ML-r2SCAN+rVV10 gives BiTe₃Y in Cmcm a specific heat at constant volume at 298 K of 0.179 J/(g K).